Approximate values from a learned model for known or invented materials

We ran ML-r2SCAN with HSE06 band edges on Y3Au2 on 3C-SiC(110) (remark: this method failed a lab check) and found that its n-SBH is 0.62 eV.
When a ZrNi2Si2/4H-SiC (0001) Schottky contact is calculated with ML-r2SCAN with HSE06 band edges (remark: this method failed a lab check), the n-SBH is 1.40 eV.
When ZrRuSi on β-Ga2O3(001) is calculated with ML-r2SCAN with HSE06 band edges (remark: this method failed a lab check), the n-SBH is 0.01 eV.
When Sr5Ge3 on ZnO(10-10) is calculated with ML-r2SCAN with HSE06 band edges (remark: this method failed a lab check), the n-SBH is -0.19 eV.